Approximate values from a learned model

W–Si–Ge–O glass (21.1 at.% W, 4.2 at.% Si, 1.1 at.% Ge and 73.7 at.% O) | ML-r²SCAN+rVV10 (remark: a learned potential made the glass) | formation energy -2.29 eV/atom
amorphous Si54Hf46 oxynitride with 5% N | ML-r²SCAN+rVV10 (remark: a learned potential made the glass) | formation energy -3.16 eV/atom
Ga–Sn–Zn–O glass (16.8 at.% Ga, 15.3 at.% Sn, 6.1 at.% Zn and 61.8 at.% O) | ML-r²SCAN+rVV10 (remark: a learned potential made the glass) | formation energy -1.83 eV/atom
amorphous Zr94Ti6 oxide | ML-r²SCAN+rVV10 (remark: a learned potential made the glass) | formation energy -3.65 eV/atom
Si–B–O glass (19.8 at.% Si, 16.2 at.% B and 64 at.% O) | ML-r²SCAN+rVV10 (remark: a learned potential made the glass) | formation energy -2.79 eV/atom
AsSeS glass (atomic ratio As:Se:S = 18:48:34) | ML-r²SCAN+rVV10 (remark: a learned potential made the glass) | formation energy 0.05 eV/atom
NbZrMoB glass (atomic ratio Nb:Zr:Mo:B = 59:19:4:18) | ML-r2SCAN (remark: a learned potential made the glass) | formation energy -0.03 eV/atom
amorphous Ge79H21 at 2.041 g/cm³ | ML-r²SCAN+rVV10 (remark: a learned potential made the glass) | formation energy 0.27 eV/atom